Estimated by a model fitted to DFT

monoclinic ordered Hf0.5Zr0.5O2 (Pc), carbon substitutional on oxygen complexed with a germanium substitutional on zirconium, ordered alloy
functional: ML-hybrid DFT (HSE06)
remark: shallow levels aren't counted
(2+/4+) level relative to the valence band maximum: 2.81 eV

germanium-I, substitutional silver impurity complexed with a substitutional aluminum impurity
functional: estimated hybrid DFT (HSE06)
remark: shallow levels aren't counted
(−/0) level relative to the valence band maximum: 0.15 eV

β-gallium sesquioxide, tin substitutional on gallium complexed with a tungsten substitutional on gallium
functional: ML-estimated hybrid DFT (HSE06)
remark: shallow levels aren't counted
(+/2+) level relative to the valence band maximum: 3.23 eV

rhombohedral LaAlO3 (R-3c), Li on Al's site next to interstitial Li
functional: ML-hybrid DFT (HSE06)
remark: shallow levels aren't counted
(−/+) level relative to the valence band maximum: 0.78 eV

diamond cubic elemental silicon, iron interstitial defect complexed with a lithium interstitial defect
functional: ML-hybrid DFT (HSE06)
remark: shallow levels aren't counted
(+/2+) level relative to the valence band maximum: 0.31 eV

3C-carborundum, phosphorus substitutional on silicon complexed with a nitrogen interstitial defect
functional: ML-estimated hybrid DFT (HSE06)
remark: shallow levels aren't counted
(0/+) level relative to the valence band maximum: 1.21 eV

monoclinic zirconium(IV) oxide (P21/c), lithium substitutional on zirconium complexed with a tungsten substitutional on zirconium
functional: ML-hybrid DFT (HSE06)
remark: shallow levels aren't counted
(+/2+) level relative to the valence band maximum: 0.74 eV

zinc blende gallium monoarsenide (F-43m), lutetium substitutional on gallium complexed with a chromium interstitial defect
functional: estimated hybrid DFT (HSE06)
remark: shallow levels aren't counted
(+/2+) level relative to the valence band maximum: 0.15 eV

α-aluminum(III) oxide (R-3c), lithium substitutional on aluminum complexed with a nitrogen substitutional on oxygen
functional: ML-predicted hybrid DFT (HSE06)
remark: shallow levels aren't counted
(2−/−) level relative to the valence band maximum: 2.58 eV

molybdenite (moly disulfide) (P63/mmc), niobium substitutional on molybdenum complexed with a zirconium substitutional on molybdenum
functional: ML-predicted hybrid DFT (HSE06)
remark: shallow levels aren't counted
(3−/2−) level relative to the valence band maximum: 0.57 eV

antiferrodistortive strontium titanium trioxide, yttrium substitutional on titanium complexed with a vanadium interstitial defect
functional: surrogate hybrid DFT (HSE06)
remark: shallow levels aren't counted
(−/0) level relative to the valence band maximum: 3.02 eV

monoclinic hafnium(IV) oxide (P21/c), fluorine substitutional on oxygen complexed with a copper interstitial defect
functional: estimated hybrid DFT (HSE06)
remark: shallow levels aren't counted
(2−/0) level relative to the valence band maximum: 5.37 eV

β-trisilicon tetranitride, carbon substitutional on silicon complexed with an iron interstitial defect
functional: ML-estimated hybrid DFT (HSE06)
remark: shallow levels aren't counted
(4−/3−) level relative to the valence band maximum: 5.73 eV

hexagonal La2O3 (P-3m1), interstitial Be next to interstitial H
functional: ML-predicted hybrid DFT (HSE06)
remark: shallow levels aren't counted
(−/+) level relative to the valence band maximum: 4.26 eV

hafnon (hafnium(IV) silicate), aluminum substitutional on silicon complexed with a magnesium substitutional on hafnium
functional: ML-estimated hybrid DFT (HSE06)
remark: shallow levels aren't counted
(2−/−) level relative to the valence band maximum: 1.43 eV

rutile GeO2 (P42/mnm), As on O's site next to Ba on Ge's site
functional: estimated hybrid DFT (HSE06)
remark: shallow levels aren't counted
(2−/−) level relative to the valence band maximum: 2.91 eV

cubic boron monoarsenide (F-43m), chlorine substitutional on arsenic complexed with a copper interstitial defect
functional: estimated hybrid DFT (HSE06)
remark: shallow levels aren't counted
(2+/3+) level relative to the valence band maximum: 0.05 eV

cubic Cu2O (red copper oxide) (Pn-3m), chlorine substitutional on oxygen complexed with a hafnium substitutional on copper
functional: surrogate hybrid DFT (HSE06)
remark: shallow levels aren't counted
(0/2+) level relative to the valence band maximum: 0.56 eV

wurtzite AlN (P63mc), Ag on Al's site next to B on Al's site
functional: ML-predicted hybrid DFT (HSE06)
remark: shallow levels aren't counted
(−/0) level relative to the valence band maximum: 1.28 eV

ZrSiO4 (I41/amd), Al on Zr's site next to Sc on Si's site
functional: surrogate hybrid DFT (HSE06)
remark: shallow levels aren't counted
(2−/−) level relative to the valence band maximum: 1.53 eV

zinc blende ZnSe (F-43m), silver substitutional on zinc complexed with a chromium interstitial defect
functional: surrogate hybrid DFT (HSE06)
remark: shallow levels aren't counted
(0/+) level relative to the valence band maximum: 0.95 eV

CuAu-I ordered In0.5Ga0.5As, chlorine substitutional on arsenic complexed with an oxygen interstitial defect, ordered alloy
functional: surrogate hybrid DFT (HSE06)
remark: shallow levels aren't counted
(0/2+) level relative to the valence band maximum: 0.51 eV

cubic yttrium sesquioxide (Ia-3), carbon substitutional on oxygen complexed with a missing oxygen atom
functional: surrogate hybrid DFT (HSE06)
remark: shallow levels aren't counted
(2−/−) level relative to the valence band maximum: 5.01 eV

zinc blende indium monophosphide (F-43m), aluminum substitutional on indium complexed with a nitrogen interstitial defect
functional: ML-hybrid DFT (HSE06)
remark: shallow levels aren't counted
(−/0) level relative to the valence band maximum: 0.92 eV